Estimates for ideal, clean interfaces

* LaZn$_{5}$(0001) on IrO$_{2}$(101): surrogate r2SCAN+rVV10 work of separation W$_{sep}$ 3.43 J m-2
* FeCo(110) on InTe(110): surrogate r2SCAN+rVV10 work of separation W$_{sep}$ 2.05 J m-2
* La$_{2}$BiO$_{2}$(103) on Ti$_{2}$AlC(0001): surrogate r2SCAN+rVV10 work of separation W$_{sep}$ 2.62 J m-2
* Aea2 Si2CN4(100) on Fm-3m NaI(100): surrogate r2SCAN+rVV10 work of separation W$_{sep}$ 0.48 J m-2
* InGaP$_{2}$(100) [zincblende (110)] on MgAl$_{2}$O$_{4}$(110): surrogate r2SCAN+rVV10 work of separation W$_{sep}$ 1.15 J m-2
* V$_{3}$S(110) on TiC(100): surrogate r2SCAN+rVV10 work of separation W$_{sep}$ 4.04 J m-2
* Pm-3n Nb3Sn(110) on Fm-3m PbTe(110): surrogate r2SCAN+rVV10 (remark: this method failed a lab check: work of separation) work of separation W$_{sep}$ 2.43 J m-2
* K(110) on NiGe(111) (MnP structure): surrogate r2SCAN+rVV10 (remark: this method has passed no lab check, and failed one on pairs that react) work of separation W$_{sep}$ 1.2 J m-2
* Fm-3m Fe3Al(100) on P63/mmc PdTe(10-10): surrogate r2SCAN+rVV10 work of separation W$_{sep}$ 2.59 J m-2
* Fm-3m HgPo(100) on P6/mmm ThIr5(0001): surrogate r2SCAN+rVV10 work of separation W$_{sep}$ 2.66 J m-2
* Cu$_{2}$GeS$_{3}$(010) on GaSb(110): surrogate r2SCAN+rVV10 work of separation W$_{sep}$ 0.71 J m-2
* NiMnSb(111) on A15 W(111): surrogate r2SCAN+rVV10 work of separation W$_{sep}$ 4.89 J m-2
* LiPb(11$\bar{2}$0) on FeSe$_{2}$(010): surrogate r2SCAN+rVV10 (remark: this method failed a lab check: work of separation) work of separation W$_{sep}$ 0.99 J m-2
* HfSi$_{2}$(021) on HoHg(110): surrogate r2SCAN+rVV10 work of separation W$_{sep}$ 2.39 J m-2
* Cu$_{2}$O(110) on ScVO$_{4}$(100): surrogate r2SCAN+rVV10 work of separation W$_{sep}$ 0.99 J m-2
* I41/amd Mo2N(101) on F-43m ZnTe(110): surrogate r2SCAN+rVV10 (remark: this method failed a lab check: work of separation) work of separation W$_{sep}$ 2.07 J m-2
* Zn(0001) on ZrB$_{2}$(10$\bar{1}$1): surrogate r2SCAN+rVV10 work of separation W$_{sep}$ 2.22 J m-2
* Fdd2 Y3Ge5(010) on I4/mmm MoSi2(101): surrogate r2SCAN+rVV10 work of separation W$_{sep}$ 2.27 J m-2
* hexagonal Co(0001) on SmRh(111): surrogate r2SCAN+rVV10 work of separation W$_{sep}$ 3.26 J m-2
* Ac(110) on InSe(0001) [P$\bar{6}$m2]: surrogate r2SCAN+rVV10 (remark: this method failed a lab check: work of separation) work of separation W$_{sep}$ 1.87 J m-2
* ScPt(110) on NdSb(100): surrogate r2SCAN+rVV10 work of separation W$_{sep}$ 1.52 J m-2
* Si(100) on CuGaSe$_{2}$(101): surrogate r2SCAN+rVV10 work of separation W$_{sep}$ 1.36 J m-2
* Ag$_{2}$GeO$_{3}$(011) on RbSmSe$_{2}$(10$\bar{1}$4): surrogate r2SCAN+rVV10 work of separation W$_{sep}$ 1.16 J m-2
* AlB$_{2}$(10$\bar{1}$2) on TiC(100): surrogate r2SCAN+rVV10 work of separation W$_{sep}$ 3.17 J m-2